Estimates for ideal, clean interfaces

We ran ML-predicted r2SCAN+rVV10 on tetragonal Li$_2$CN$_2$(101) grown on monoclinic MgV$_2$O$_6$(001) and found that its ideal work of separation (W$_{sep}$) is 0.86 J m-2.
We ran ML-predicted r2SCAN+rVV10 on orthorhombic Cu$_2$GeTe$_3$(101) grown on cubic SrCl$_2$(111) (remark: this method failed a lab check: work of separation) and found that its ideal work of separation (W$_{sep}$) is 0.23 J m-2.